# Estimates from a network trained on simulations for materials that may not exist (not simulated directly)

Calculations on BiFeNb4 (#124) with ML-r²SCAN yield a σ_abs/V for a small spherical nanoparticle in water at λ = 700–1350 nm of 3.43 μm²/μm³.
With ML-r²SCAN, we obtain for V7Zn5Ge56Pd2 (#1) a σ_abs/V for a small spherical nanoparticle in water at λ = 700–1350 nm of 2.66 μm²/μm³.
Calculations on AlGaIrAu (#99) with ML-r²SCAN yield a σ_abs/V for a small spherical nanoparticle in water at λ = 700–1350 nm of 4.76 μm²/μm³.
With ML-r2SCAN+rVV10, we obtain for BaGeZnN3 (#11) a σ_abs/V for a small spherical nanoparticle in water at λ = 700–1350 nm of 12.2 μm²/μm³.
Calculations on Pt9ScSb2 (#123) with ML-r²SCAN yield a σ_abs/V for a small spherical nanoparticle in water at λ = 700–1350 nm of 2.98 μm²/μm³.
Calculations on Ag2I2F (#15) with ML-r²SCAN yield a σ_abs/V for a small spherical nanoparticle in water at λ = 700–1350 nm of 24.3 μm²/μm³.
With ML-r²SCAN, we obtain for Pd3Bi6Ni2Li20S4 (#188) a σ_abs/V for a small spherical nanoparticle in water at λ = 700–1350 nm of 7.99 μm²/μm³.
With ML-r2SCAN+rVV10, we obtain for BiCa2BaTe4 (#10) a σ_abs/V for a small spherical nanoparticle in water at λ = 700–1350 nm of 5.75 μm²/μm³.
With ML-r²SCAN, we obtain for TiAl5W6 (Immm) a σ_abs/V for a small spherical nanoparticle in water at λ = 700–1350 nm of 4.84 μm²/μm³.
With ML-r²SCAN, we obtain for CoIrCuSn (P2/c) a σ_abs/V for a small spherical nanoparticle in water at λ = 700–1350 nm of 4.85 μm²/μm³.
With ML-r²SCAN, we obtain for CrNi5Ir2 (I4/mmm) a σ_abs/V for a small spherical nanoparticle in water at λ = 700–1350 nm of 2.62 μm²/μm³.
Calculations on AgIn9Sc2 (#162) with ML-r²SCAN yield a σ_abs/V for a small spherical nanoparticle in water at λ = 700–1350 nm of 2.35 μm²/μm³.
Calculations on BiCu3CoSc6Hf (#25) with ML-r²SCAN yield a σ_abs/V for a small spherical nanoparticle in water at λ = 700–1350 nm of 6.26 μm²/μm³.
Calculations on TaBiW14 (Cmmm) with ML-r²SCAN yield a σ_abs/V for a small spherical nanoparticle in water at λ = 700–1350 nm of 3.87 μm²/μm³.
With ML-r²SCAN, we obtain for Mo7Cu2GaV (#139) a σ_abs/V for a small spherical nanoparticle in water at λ = 700–1350 nm of 3.20 μm²/μm³.
With ML-r²SCAN, we obtain for Zn6RhSr (#123) a σ_abs/V for a small spherical nanoparticle in water at λ = 700–1350 nm of 3.34 μm²/μm³.
With ML-r²SCAN, we obtain for Ga3Cu2Ag (#65) a σ_abs/V for a small spherical nanoparticle in water at λ = 700–1350 nm of 2.24 μm²/μm³.
With ML-r²SCAN, we obtain for Ti5Zn (#123) a σ_abs/V for a small spherical nanoparticle in water at λ = 700–1350 nm of 4.73 μm²/μm³.
Calculations on RhMg4Si3 (#123) with ML-r²SCAN yield a σ_abs/V for a small spherical nanoparticle in water at λ = 700–1350 nm of 3.51 μm²/μm³.
With ML-r²SCAN, we obtain for Hg3Zr8ON4 (#166) a σ_abs/V for a small spherical nanoparticle in water at λ = 700–1350 nm of 4.82 μm²/μm³.
Calculations on Nb6SbRh2Se18 (#113) with ML-r2SCAN+rVV10 yield a σ_abs/V for a small spherical nanoparticle in water at λ = 700–1350 nm of 4.24 μm²/μm³.
With ML-r²SCAN, we obtain for AlMoNbTi (#99) a σ_abs/V for a small spherical nanoparticle in water at λ = 700–1350 nm of 3.09 μm²/μm³.
With ML-r2SCAN+rVV10, we obtain for Cu3Ga3Ba3As4P2 (#46) a σ_abs/V for a small spherical nanoparticle in water at λ = 700–1350 nm of 2.08 μm²/μm³.
With ML-r²SCAN, we obtain for Zn7Rh2Au2 (Imm2) a σ_abs/V for a small spherical nanoparticle in water at λ = 700–1350 nm of 4.80 μm²/μm³.